Estimated by a model fitted to DFT

formula; method; remark; result
Ru(0001) bonded to NaF(001); ML-estimated r2SCAN+rVV10; this method failed a lab check: a work of adhesion's change between two substrates; separation work 0.46 J m-2
CuPd(110) on LaInO3(010) (orthorhombic perovskite structure); ML-estimated r2SCAN+rVV10; this method failed a lab check: a work of adhesion's change between two substrates; separation work 1.95 J m-2
hexagonal CdSe(10-10) covered by Y5Si3(0001); ML-estimated r2SCAN+rVV10; this method failed a lab check: work of separation; ideal work of separation (W_sep) 1.9 J m-2
C2/c Pd5B2(100) on P63mc AlN(11-20); ML-estimated r2SCAN+rVV10; this method failed a lab check: work of separation; ideal work of separation (W_sep) 2.25 J m-2
Pd(001) bonded to Y2Si2O7(111); ML-estimated r2SCAN+rVV10; this method failed a lab check: a work of adhesion's change between two substrates; separation work 0.99 J m-2
Zn(0001) bonded to YVO4(110); ML-estimated r2SCAN+rVV10; this method failed a lab check: a work of adhesion's change between two substrates; separation work 0.43 J m-2
CsAgO(110) covered by ZrGe2(021); ML-estimated r2SCAN+rVV10; this method failed a lab check: work of separation; ideal work of separation (W_sep) 0.55 J m-2
OsAl2(001) covered by TaON(11-1); ML-estimated r2SCAN+rVV10; -; ideal work of separation (W_sep) 2.21 J m-2
ZrSi2(010) covered by CoSi(110); ML-estimated r2SCAN+rVV10; -; ideal work of separation (W_sep) 3.36 J m-2
Al(110) covered by Mo2N(100); ML-estimated r2SCAN+rVV10; -; ideal work of separation (W_sep) 2.35 J m-2
Sb2S3(101) covered by NiSb2(010); ML-estimated r2SCAN+rVV10; this method failed a lab check: work of separation; ideal work of separation (W_sep) 0.51 J m-2
ZnAl2S4(110) covered by Nb3Ge(110); ML-estimated r2SCAN+rVV10; this method failed a lab check: work of separation; ideal work of separation (W_sep) 2.33 J m-2
I4/mmm MoSi2(101) on P213 CoSi(100); ML-estimated r2SCAN+rVV10; -; ideal work of separation (W_sep) 3.39 J m-2
ZrTe3(10-1) covered by NbRh3(110); ML-estimated r2SCAN+rVV10; -; ideal work of separation (W_sep) 2.77 J m-2
Ir(111) on Ga2O3(0001) (corundum structure); ML-estimated r2SCAN+rVV10; this method failed a lab check: a work of adhesion's change between two substrates; separation work 1.21 J m-2
I4/mmm TiGa3(001) on I-4 Cu2ZnSnS4(001); ML-estimated r2SCAN+rVV10; this method failed a lab check: work of separation; ideal work of separation (W_sep) 2.07 J m-2
OsAl2(001) covered by Nb6C5(110); ML-estimated r2SCAN+rVV10; this method failed a lab check: work of separation; ideal work of separation (W_sep) 3.04 J m-2
BaS(100) covered by hexagonal NbN(10-10); ML-estimated r2SCAN+rVV10; this method failed a lab check: work of separation; ideal work of separation (W_sep) 0.65 J m-2
Hf5Te4(110) covered by AlB2-type YSi2(11-20); ML-estimated r2SCAN+rVV10; -; ideal work of separation (W_sep) 1.21 J m-2
Al(100) covered by Zr3Ge(100); ML-estimated r2SCAN+rVV10; -; ideal work of separation (W_sep) 3.15 J m-2
CoAl(110) bonded to LaScO3(010); ML-estimated r2SCAN+rVV10; this method failed a lab check: a work of adhesion's change between two substrates; separation work 1.38 J m-2
Pa-3 PdAs2(100) on Pbcn Rh2S3(100); ML-estimated r2SCAN+rVV10; this method failed a lab check: work of separation; ideal work of separation (W_sep) 1.64 J m-2
Ta2Se(001) covered by HfMo2(100); ML-estimated r2SCAN+rVV10; -; ideal work of separation (W_sep) 1.88 J m-2
I-4 ZnAl2Te4(100) on F-43m GaP(100); ML-estimated r2SCAN+rVV10; -; ideal work of separation (W_sep) 1.68 J m-2
R-3m RbNdO2(10-14) on P63mc CdSe(11-20); ML-estimated r2SCAN+rVV10; -; ideal work of separation (W_sep) 0.64 J m-2
ZrPtGe(100) covered by AlB2-type YSi2(10-10); ML-estimated r2SCAN+rVV10; -; ideal work of separation (W_sep) 3.5 J m-2
Ti2C(100) covered by Ir(100); ML-estimated r2SCAN+rVV10; -; ideal work of separation (W_sep) 5.3 J m-2
Ta2Si(211) covered by HfN(100); ML-estimated r2SCAN+rVV10; -; ideal work of separation (W_sep) 2.76 J m-2
BaTe(100) covered by Al(111); ML-estimated r2SCAN+rVV10; this method failed a lab check: work of separation; ideal work of separation (W_sep) 0.53 J m-2
AgScO2(0001) covered by Ta5Si3(101); ML-estimated r2SCAN+rVV10; this method failed a lab check: work of separation; ideal work of separation (W_sep) 3.3 J m-2
Sb(0001) on TaN(001) (rock salt structure); ML-estimated r2SCAN+rVV10; this method has passed no lab check, and failed one on pairs that react; separation work 1.23 J m-2
Sr(111) on InTaO4(010) (wolframite structure); ML-estimated r2SCAN+rVV10; this method failed a lab check: a work of adhesion's change between two substrates; separation work 2.37 J m-2